Surrogate-model predictions

formula; symmetry; case; theory; result
LaAlO3; -; As interstitial [+3], rhombohedral; ML-estimated HSE06; migration barrier 1.96 eV
GaN; P63mc; Mn migration by the interstitial mechanism, wurtzite, charge +4; ML-HSE06; energy barrier for diffusion (excluding formation) 2.03 eV
ZrO2; P42/nmc; migration of interstitial Pt, tetragonal, charge +4; ML-estimated r2SCAN; rate-limiting migration barrier 2.37 eV
zinc-blende CdTe; -; Sn_Cd-V_Cd pair with charge -2; ML-r2SCAN; rate-limiting migration barrier 1.35 eV
Ge; Fd-3m; diffusing C interstitials in the -2 charge state, diamond-cubic; estimated r2SCAN; migration barrier 0.64 eV
GeO2; P42/mnm; Bi interstitial with charge +1, rutile; ML-estimated r2SCAN; diffusion barrier 0.99 eV
bixbyite Sc₂O₃; -; vanadium interstitial migration, charge state +5; ML-estimated DFT (r2SCAN); migration barrier 1.85 eV
Al2O3; -; Nb interstitial carrying total charge +3, corundum; ML-predicted r2SCAN; migration energy 3.51 eV
SiC; P63mc; Sn(i) with charge +4, 4H; estimated HSE06; long-range migration barrier 3.59 eV
tetragonal SrTiO3; -; I on O moving with a neighbouring V_O with charge +3; estimated r2SCAN; hopping barrier for long-range diffusion 2.08 eV
wurtzite BeO; -; -1 state of vacancy-assisted Y on Be sites (with V_Be); ML-r2SCAN; migration energy 2.47 eV